# Approximate values from a learned model for real and hypothetical materials (not simulated directly)

Ti (#191), dilute Ga impurity / ML-r2SCAN / E_sol relative to the pure solute element: -1.08 eV
Ir (#225), dilute Nb impurity / ML-r2SCAN / E_sol relative to the pure solute element: -2.17 eV